We used a machine-learned model to estimate what the named method would give for every value below; these are not calculations or measurements. Some random noise has been added.

In the case of In occupying one Ge site at the junction of C49-TiSi2 and Ge(110) (remark: an idealized interface), the segregation energy per dopant atom from ML-estimated r2SCAN is -0.9 eV.
With the ML-estimated HSE06 functional, the neutral complex binding energy for one Nb atom in an interstitial position and In occupying one Si site in adjacent positions in the 4H-SiC lattice works out to about 3.3 eV.
Checked the ML-estimated HSE06 pair dissociation energy (energy needed to split the neutral pair into isolated neutral defects) for the first-neighbour pair formed by W substituting for Cu and the Cu monovacancy in cuprite Cu2O and got 2.45 eV.
The interfacial segregation energy that ML-estimated r2SCAN assigns to Zn substituting for Si placed at the RhSb-on-Si(001) interface (remark: an idealized interface) is -1.4 eV.
According to ML-estimated r2SCAN, the segregation energy (best interface site versus semiconductor bulk, negative values favour pile-up) for Ga on the Ge sublattice at the interface of Ge(001) with an overlayer of Y3Si5 (AlB2 type with ordered vacancies) (remark: an idealized interface) equals -0.5 eV.
Based on ML-estimated HSE06, the incremental binding energy (separate cluster and interstitial minus the combined complex, all neutral) for an extra Co atom between lattice sites added to the dopant-decorated vacancy As4V in Si is estimated at 1.9 eV.
The ML-estimated HSE06 functional places the pair binding strength (energy by which the neutral pair lies below its separate neutral constituents) for the Te monovacancy immediately neighbouring a single Co atom replacing Zn in zinc-blende ZnTe at 0.6 eV.
The ML-estimated HSE06 prediction for the binding energy (cost of moving the two defects far apart, all species neutral) of Ta substituting for Zr adjacent to a single Fe interstitial in zircon, ZrSiO4 is about 0.5 eV.
The short answer is that the ML-estimated r2SCAN dopant segregation energy (positive if the dopant prefers the semiconductor interior to every interface site) for a single Be atom replacing Ge located at the Ge(111)/NbNi3 boundary (remark: an idealized interface) is -1.0 eV.
For reference, the ML-estimated r2SCAN bulk-to-interface segregation energy for Pt on Ge(001) with a single Cr interstitial at the interface (remark: an idealized interface) is about -2.4 eV.
Next is the Ru interstitial directly beside N on the Si sublattice in SiGe, ordered as zinc blende (the real alloy is random), where ML-estimated HSE06 puts the pair dissociation energy (energy needed to split the neutral pair into isolated neutral defects) at 1.2 eV.
The value we adopt for the ML-estimated r2SCAN interface segregation energy (lowest-energy interface site minus semiconductor bulk site) of Ru at an interstitial site at the boundary between Si(001) and a film of amorphous Tb2O3 (remark: an idealized interface; a learned potential made the glass) is -0.6 eV.
In the case of the nearest-neighbour configuration of an extra Nb atom between lattice sites and P at a site normally held by O in polar orthorhombic HfO2, the association energy (energy released on pairing, with all species neutral) from ML-estimated HSE06 is about 4.43 eV.
Evaluating the interstitial-to-cluster binding energy for an interstitial Zn atom added to a vacancy whose nearest neighbours include two Si in Ge (Fd-3m) (remark: all defects neutral) with ML-estimated HSE06 gives about 5.1 eV.
For a vacancy with two P and one Bi on neighbouring lattice sites in germanium (remark: all defects neutral), the cumulative binding energy expected from ML-estimated HSE06 is 4.7 eV.
The binding energy (neutral pair relative to its separate neutral parts, positive if bound) obtained with ML-estimated HSE06 for the first-neighbour pair formed by Zn on the In sublattice and an interstitial Cr atom in InP (F-43m) is 1.69 eV.
Result for the Pt(001)/rutile-type IrO2(100) boundary decorated with O impurities at 1.2e15 cm⁻² (remark: not checked against measurements), ML-estimated r2SCAN level, work of separation after relaxation: about 1.8 J/m2.
Property: sequential binding energy (energy with which the preformed neutral cluster holds one further neutral interstitial); system: interstitial Na trapped by a vacancy whose nearest neighbours include four Zn in silicon; ML-estimated HSE06 value: 3.1 eV.
